ML-r²SCAN+rVV10 gives Li4HfTe4 (I-42m) an effective hole mass of 1.21 m_0. ML-DFT (r2SCAN) gives LiPbRbS3 (P3m1) an effective hole mass of 1.59 m_0. ML-DFT (r2SCAN) predicts that Al2BeGe4Mg3N10 (P2_1) has an effective hole mass of 1.94 m_0. ML-r²SCAN+rVV10 gives C7H3BrAuNO3 (P2_1) an effective hole mass of 4.4 m_0. ML-DFT (r2SCAN) predicts that Ge2SiO6 (Ibam) has an effective hole mass of 5.1 m_0. ML-r²SCAN+rVV10 gives CsY2AgS4 (Cmcm) an effective hole mass of 0.90 m_0. ML-DFT (r2SCAN) predicts that BaO6Ru2 (P-31m) has an effective hole mass of 2.70 m_0. ML-DFT (r2SCAN) predicts that AlBi6Nb3O18 (P1) has an effective hole mass of 4.9 m_0. ML-DFT (r2SCAN) gives GeNb6O24Ti4 (R-3) an effective hole mass of 10.6 m_0. ML-DFT (r2SCAN) gives BCuO5Sb (C2/c) an effective hole mass of 7.3 m_0. ML-r²SCAN+rVV10 gives C22H16Os2O12 (P-1) an effective hole mass of 14.1 m_0. ML-HSE06 with spin-orbit coupling where it matters, averaged at 300 K, over all directions gives As4CdMgSn2 (I-4) an average hole effective mass (HSE06) of 0.42 m_0. ML-r²SCAN+rVV10 gives C11H7Cl2NS (P2_1) an effective hole mass of 7.3 m_0. ML-DFT (r2SCAN) gives O8OsPtV2 (P-3m1) an effective hole mass of 1.54 m_0. ML-DFT (r2SCAN) predicts that EuKO12V4 (P2_1/c) has an effective hole mass of 19.4 m_0. ML-r²SCAN+rVV10 gives K3H8S2 (P21/c) an effective hole mass of 6.9 m_0. ML-DFT (r2SCAN) gives AsCaLiO4 (Cmcm) an effective hole mass of 2.65 m_0. ML-DFT (r2SCAN) predicts that Ac2CeSnO6 (Fm-3m) has an effective hole mass of 1.16 m_0. ML-r²SCAN+rVV10 gives Cs2S2Se7Tl6Y2 (P1) an effective hole mass of 0.84 m_0. ML-r²SCAN+rVV10 gives C10H20CdSr10O10 (P-1) an effective hole mass of 8.1 m_0. ML-r²SCAN+rVV10 gives K3Li4RbSe4 (P-1) an effective hole mass of 1.87 m_0. ML-DFT (r2SCAN) predicts that CsNaO10Pu2Tm2 (C2/c) has an effective hole mass of 7.5 m_0. ML-r²SCAN+rVV10 predicts that AgIn3Se5 (P1) has an effective hole mass of 0.81 m_0. ML-r²SCAN+rVV10 predicts that CeMnRbS3 (Cmcm) has an effective hole mass of 35 m_0. ML-DFT (r2SCAN) predicts that LiZr(CO3)(PO4) (P21) has an effective hole mass of 9.9 m_0. ML-DFT (r2SCAN) predicts that NaRb2TlV2O7 (C2/m) has an effective hole mass of 4.2 m_0. ML-r²SCAN+rVV10 gives O5Sb2Si (C2/c) an effective hole mass of 2.55 m_0. ML-r²SCAN+U gives La2O7W2 (C2/m) an effective hole mass of 3.3 m_0. ML-DFT (r2SCAN) gives Be4B6O12Te (I-43m) an effective hole mass of 3.7 m_0. ML-DFT (r2SCAN) gives Cu2O17Si3Sr4Zr2 (Fm-3m) an effective hole mass of 1.96 m_0. ML-DFT (r2SCAN) gives KNb3O25Ti4Y6 (R-3m) an effective hole mass of 2.65 m_0. ML-r²SCAN+rVV10 predicts that Mn(SCI)2·4H2O (P2_1/c) has an effective hole mass of 5.0 m_0.